Estimated by a model fitted to DFT

* Pm-3m ScPt3(110) on P63/mmc Zn(0001): estimated r2SCAN+rVV10 work of interfacial separation 3.5 J/m²
* Pm-3m SrTl(111) on P6/mmm ThIr5(11-21): estimated r2SCAN+rVV10 work of interfacial separation 2.59 J/m²
* Cd (0001) coating on Mg-terminated MgB2 (0001): estimated r2SCAN+rVV10 (remark: this method has passed no lab check, and failed one on pairs that react) work of separation (WoS) 1.47 J/m²
* Imm2 Cu2GeTe3(010) on I4/mcm Mo5Ge3(110): estimated r2SCAN+rVV10 work of interfacial separation 2.15 J/m²
* tetragonal Nb5Ge3 (110)/MoSi2-type OsAl2 (101) junction: estimated r2SCAN+rVV10 (remark: this method failed a lab check: work of separation) work of interfacial separation 3.79 J/m²
* Im-3m Fe(110) on Pnma TiSi(001): estimated r2SCAN+rVV10 work of interfacial separation 3.66 J/m²
* tetragonal MnAl (201)/rhombohedral MgTiO3 (01-12) junction: estimated r2SCAN+rVV10 (remark: this method failed a lab check: work of separation) work of interfacial separation 1.37 J/m²
* hexagonal YB2 (10-10)/AuCu3-type TmIn3 (110) junction: estimated r2SCAN+rVV10 work of interfacial separation 2.91 J/m²
* Pb (111) coating on Ta-terminated TaB2 (0001): estimated r2SCAN+rVV10 (remark: this method has passed no lab check, and failed one on pairs that react) work of separation (WoS) 2.61 J/m²
* hexagonal PtSb (10-11)/hexagonal SrPd5 (11-21) junction: estimated r2SCAN+rVV10 work of interfacial separation 2.59 J/m²
* tetragonal Ta2Ni (101)/orthorhombic Pd3B (110) junction: estimated r2SCAN+rVV10 work of interfacial separation 4.53 J/m²
* tetragonal NbAs (001)/perovskite Ti3AlC (111) junction: estimated r2SCAN+rVV10 work of interfacial separation 4.14 J/m²
* P-3m1 Ta2C(0001) on F-43m SiGe(110): estimated r2SCAN+rVV10 (remark: this method failed a lab check: work of separation) work of interfacial separation 4.02 J/m²
* α-Mg3Sb2 (10-11)/cubic InSb (111)A junction: estimated r2SCAN+rVV10 work of interfacial separation 0.63 J/m²
* cubic ZrIr3 (100)/tetragonal W2B (001) junction: estimated r2SCAN+rVV10 work of interfacial separation 7.31 J/m²
* NiAl (110) coating on RuO2 (110): estimated r2SCAN+rVV10 (remark: this method has passed no lab check, and failed one on pairs that react) work of separation (WoS) 2.78 J/m²